Surrogate-model predictions for possibly hypothetical materials:

With ML-r²SCAN+D3, we obtain for amorphous As22Se78 (remark: a learned potential made the glass) an estimated band gap E$_{g}$ excluding band-tail states of 1.60 eV. Calculations on a-Si$_{0.84}$La$_{0.16}$O$_{1.062}$N$_{0.572}$ with ML-r²SCAN (remark: a learned potential made the glass) yield an estimated E$_{g}$ including tail states of 3.33 eV.